Estimates, from a fitted model

For each compound: ML-estimated heat of formation [eV/atom]; ML-estimated highest phonon frequency [cm⁻¹]; ML-estimated Debye temperature [K]
MgNaN | -0.54 505 591
P-3m1 Sn₅Na₁₃ | -0.21 200 225
Pnma Sr2Pd | -0.43 139 170
Sc₂Te₂S | -1.6 311 261
CdHo₆Y₂Ba₃Se₁₆ | -2.1 227 221
Zn₂Al₂O₅ | -2.7 786 589
Bi2Si3S9 | -0.62 628 229
Zr3Mn7 | -0.23 300 391
C2/m Sr₂MoO₅ | -2.8 888 358
Co2S3 | -0.53 403 454
P2₁/m SiAgNO | -1.3 1135 376
zinc bichromate (ZnCr₂O₇) | -1.6 983 310
Bi₇Mo₃ | 0.13 187 158
Ti₂Si | -0.72 426 591
Fd-3m AlHo₂SbO₇ | -3.2 837 537
Ag₂ZrO₃ | -1.9 655 283
WBeSc₂Na₂O₈ | -2.9 952 479
ZrK₅F₉ | -3.5 477 317
R-3m CuLiN₂ | 0.02 1220 408
InSr₂P | -0.8 222 232
manganese(IV) fluoride (MnF₄) | -2.3 692 315
SmCeO₃ | -3.8 503 369
BiIS₀.₃₆Se₀.₆₄ | -0.38 260 130
NiGeSeO₆ | -1.3 799 523